Estimated by a model fitted to DFT

[surrogate r²SCAN+rVV10] CuAu3(100) [Pm-3m] grown on RbPrSe2(10-11) [R-3m] (remark: this method failed a lab check: work of separation): work of separation W_sep = 0.82 J/m2
[surrogate r²SCAN+rVV10] Ti3Al(0001) [P6_3/mmc] grown on WC(10-10) [P-6m2]: work of separation W_sep = 5.44 J/m2